Machine-learning estimates, not calculations

Compound, Symmetry, System, Method, Remark, Result
m-hafnium oxide, -, Mg_Hf-Re_Hf pair, surrogate HSE, shallow levels aren't counted, transition level above valence band (-3/-4) 5.62 eV
alpha-alumina, R-3c, C_O-O_i pair, ML-estimated HSE, shallow levels aren't counted, transition level above valence band (0/-1) 4.85 eV
gallium nitride (GaN), -, P_N-Sr_Ga pair, estimated HSE, shallow levels aren't counted, transition level above valence band (+1/0) 0.79 eV
silicon (Si), -, Cu_i-Na_i pair, ML-predicted HSE, shallow levels aren't counted, transition level above valence band (+2/+1) 0.63 eV
β-gallium oxide, -, Se_O-V_O pair, ML-HSE, shallow levels aren't counted, transition level above valence band (+4/+2) 0.86 eV
gallium antimonide (GaSb), -, Cl_Sb-Ga_Sb pair, ML-estimated HSE, shallow levels aren't counted, transition level above valence band (0/-1) 0.74 eV
h-boron nitride, P63/mmc, Na_B-Ta_B pair, surrogate HSE, shallow levels aren't counted, transition level above valence band (0/-1) 3.71 eV
HfZrO4, Pc, "Na on Hf's site next to Sc on Zr's site, an ordered alloy", surrogate HSE, shallow levels aren't counted, transition level above valence band (-2/-4) 1.82 eV
4H-silicon carbide, P63mc, B_Si-Fe_i pair, estimated HSE, shallow levels aren't counted, transition level above valence band (0/-1) 3 eV
bixbyite indium oxide, -, W_In-Cu_i pair, ML-estimated HSE, shallow levels aren't counted, transition level above valence band (+3/+2) 2.33 eV
rhombohedral lanthanum aluminate, -, Ga_Al-Ga_La pair, ML-predicted HSE, shallow levels aren't counted, transition level above valence band (+1/0) 0.29 eV
monoclinic zirconia, P21/c, Y_Zr-O_i pair, ML-predicted HSE, shallow levels aren't counted, transition level above valence band (+1/-1) 1.24 eV
alpha-quartz germanium dioxide, -, Cl_O-Sb_Ge pair, surrogate HSE, shallow levels aren't counted, transition level above valence band (+2/+1) 3.3 eV
bixbyite yttrium oxide, -, Si_Y-N_i pair, estimated HSE, shallow levels aren't counted, transition level above valence band (+3/+2) 1.61 eV
magnesium oxide (MgO), -, Cr_i-Ni_i pair, estimated HSE, shallow levels aren't counted, transition level above valence band (+1/0) 4.93 eV
indium phosphide (InP), -, As_In-As_In pair, surrogate HSE, shallow levels aren't counted, transition level above valence band (+1/0) 0.91 eV
IGZO (InGaZnO4), P2/m, "Y_Zn-N_i pair, chemically ordered alloy", surrogate HSE, shallow levels aren't counted, transition level above valence band (+1/0) 1.62 eV
rutile (titanium dioxide), -, F_O-Mg_Ti pair, surrogate HSE, shallow levels aren't counted, transition level above valence band (-1/-2) 3.19 eV
ZrSiO4, I41/amd, Cl on O's site next to Fe on Zr's site, ML-estimated HSE, shallow levels aren't counted, transition level above valence band (0/-1) 3.83 eV
hexagonal lanthanum oxide, -, C_La-Sn_La pair, ML-estimated HSE, shallow levels aren't counted, transition level above valence band (-2/-4) 4.11 eV
cubic BAs, F-43m, Al on B's site next to interstitial Co, ML-estimated HSE, shallow levels aren't counted, transition level above valence band (+1/0) 1.56 eV
wurtzite beryllium oxide, -, Ge_Be-V_O pair, ML-HSE, shallow levels aren't counted, transition level above valence band (-1/-2) 7.55 eV
tetragonal tin monoxide, -, S_O-V_Sn pair, surrogate HSE, shallow levels aren't counted, transition level above valence band (-1/-2) 0.5 eV
fluorite calcium fluoride, -, B_Ca-P_F pair, ML-estimated HSE, shallow levels aren't counted, transition level above valence band (+7/+5) 1.64 eV
zinc-blende GaAs, F-43m, Ta on Ga's site next to interstitial H, ML-predicted HSE, shallow levels aren't counted, transition level above valence band (+3/+1) 0.02 eV
alpha-quartz silica, -, Be_Si-C_O pair, surrogate HSE, shallow levels aren't counted, transition level above valence band (-2/-4) 6.95 eV
beta-silicon nitride, -, C_N-K_Si pair, ML-HSE, shallow levels aren't counted, transition level above valence band (-3/-4) 4.39 eV
wurtzite AlN, P63mc, In on Al's site next to O on N's site, ML-estimated HSE, shallow levels aren't counted, transition level above valence band (+1/-1) 4.61 eV
diamond (carbon), -, Ge_C-Ni_i pair, ML-estimated HSE, shallow levels aren't counted, transition level above valence band (0/-1) 4.25 eV
zinc oxide (ZnO), -, As_O-Sn_Zn pair, ML-HSE, shallow levels aren't counted, transition level above valence band (+2/+1) 0.45 eV
hafnium silicate (HfSiO4), I41/amd, C_Si-N_O pair, surrogate HSE, shallow levels aren't counted, transition level above valence band (-1/-3) 6.46 eV